# Approximate values from a learned model (not first-principles results)

We ran ML-r2SCAN+rVV10 on a (111)-oriented C10H17N3O5 surface in P-1, #2 (from the bulk band edges) and found that its ionization energy is 5.89 eV.
When an In0.5625Ga0.4375As0.3125P0.6875/In0.1875Ga0.8125As0.3125P0.6875 heterostructure grown on Al0.125Ga0.875P(001) is calculated with ML-HSE06 + spin-orbit coupling (remark: this method failed a lab check), the electron barrier from the first layer into the second is 0.25 eV.
We ran ML-r2SCAN on W7In8Se15S7 in P1, #1 and found that its formation energy is -0.67 eV per atom.
When P-6m2 NbN(10-10) on Pnma La2TiO5(001) is calculated with ML-r2SCAN+rVV10 with HSE06 band edges (remark: this method failed a lab check), the electron barrier is 2.17 eV.
When ScSn15Te16 in Im-3m, #229 is calculated with ML-r2SCAN+rVV10, the bulk modulus is 46.4 GPa.
We ran ML-r2SCAN on CdZnTe2(001) with a dizirconium silicide overlayer and found that its interface energy is 0.36 J/m².
When amorphous B10In4Se86 is calculated with ML-r2SCAN with HSE06's shift (remark: a learned potential made the glass; this method failed a lab check), the predicted Tauc gap is 1.48 eV.
We ran ML-r2SCAN on Na2ZnGe in Cmcm and found that its bulk modulus is 29.2 GPa.